Mn$_2$Zn$_6$Fe$_4$O$_{15}$ [P2$_1$]
functional: ML-r2SCAN+U shifted to the HSE06 gap
photon energy hν at the 1 per micron onset of direct absorption: 2.8 eV